# Values estimated by a neural network for materials that may not exist (not simulated directly)

With ML-r2SCAN with HSE06 band edges, we obtain for the point defect V(Ge) in Hf3GeO8 [P-1] (remark: further charges may be stable) a trap level Et − Ev (+1/0) of 1.4 eV.